Estimated by a model fitted to DFT

## alpha-SnO (No. 129), Ti-vacancy pair (Ti_Sn–V_O)
ML-predicted DFT-HSE06 results
binding energy of the complex (isolated defects minus complex) for neutral pair from neutral constituents: -0.07 eV

## diamond-cubic Ge (No. 227), N-Zn pair (N_Ge–Zn_Ge)
ML-DFT-HSE06 results
binding energy of the complex (isolated defects minus complex) for neutral pair from neutral constituents: 1.72 eV

## zinc blende GaAs, C-W pair (C_As–W_Ga)
ML-estimated DFT-HSE06 results
binding energy of the complex (isolated defects minus complex) for EF at the CBM: 0.07 eV

## zinc blende GaP (No. 216), Co-Cu pair (Co_i–Cu_i)
surrogate DFT-HSE06 results
binding energy of the complex (isolated defects minus complex) for (Co_i-Cu_i)⁰ formed from Co_i⁺ + Cu_i⁻: 0.97 eV

## wurtzite AlN (No. 186), Ga-O pair (Ga_N–O_N)
ML-DFT-HSE06 results
binding energy of the complex (isolated defects minus complex) for neutral pair from neutral constituents: 2.57 eV

## low quartz (SiO2), vacancy-K pair (V_Si–K_i)
ML-predicted DFT-HSE06 results
binding energy of the complex (isolated defects minus complex) for (V_Si-K_i)⁰ formed from V_Si⁻ + K_i⁺: 3.41 eV

## ordered Hf0.5Zr0.5O2 (No. 7), Na-Re pair (Na_Zr–Re_Hf), ordered alloy structure
ML-DFT-HSE06 results
binding energy of the complex (isolated defects minus complex) for (Na_Zr-Re_Hf)⁵⁻ formed from Na_Zr³⁻ + Re_Hf²⁻: -0.65 eV

## rutile SnO2 (P42/mnm), Al on Sn's site next to interstitial Cu
estimated DFT-HSE06 results
binding energy of the complex (isolated defects minus complex) for neutral pair from neutral constituents: 3.03 eV